Machine-learning estimates, not calculations

At the surrogate r2SCAN+rVV10 level, hexagonal LaGa₂ (101̄1) on tetragonal Mo₂B (001) shows a separation work of 3 J/m².
According to surrogate r2SCAN+rVV10, Cmcm NiB(010) on R-3m Ba2PCl(10-14) (remark: this method failed a lab check: work of separation) has a separation work of 1.15 J/m².
At the surrogate r2SCAN+rVV10 level, hexagonal Pt₂Si₃ (0001) on hexagonal Pt₂B (0001) shows a separation work of 3.38 J/m².
At the surrogate r2SCAN+rVV10 level, cubic Laves phase ScNi₂ (111) on orthorhombic CrB (111) shows a separation work of 4.48 J/m².